Machine-learning estimates, not calculations

[ML-estimated r2SCAN+rVV10] Ag(100) (Fm-3m)/Ta₂Ni(101) (I4/mcm) junction: work of separation per unit area = 3.1 J m⁻²
[ML-estimated r2SCAN+rVV10] Pm-3m FeRh(110) on Pnma ScAlO3(100) (remark: this method failed a lab check: work of separation): work of separation per unit area = 1.85 J m⁻²
[ML-estimated r2SCAN+rVV10] Mo(110) bonded to NiSi₂(111) (remark: this method has passed no lab check, and failed one on pairs that react): interface separation energy = 3.87 J m⁻²
[ML-estimated r2SCAN+rVV10] Fm-3m NbC(100) on F-43m LuNiSb(100) (remark: this method failed a lab check: work of separation): work of separation per unit area = 1.89 J m⁻²
[ML-estimated r2SCAN+rVV10] Pm(0001) (P6₃/mmc)/Rh(111) (Fm-3m) junction: work of separation per unit area = 4.35 J m⁻²
[ML-estimated r2SCAN+rVV10] ThNi₂(10-10) (P6/mmm)/MoP₂(021) (Cmc2₁) junction: work of separation per unit area = 3.96 J m⁻²
[ML-estimated r2SCAN+rVV10] CaTi₂O₄(001) (Cmcm)/ZnF₂(100) (P4₂/mnm) junction (remark: this method failed a lab check: work of separation): work of separation per unit area = 2.32 J m⁻²
[ML-estimated r2SCAN+rVV10] SrSb₂O₆(10-11) (P-31m)/HfO₂(110) (Fm-3m) junction: work of separation per unit area = 2.01 J m⁻²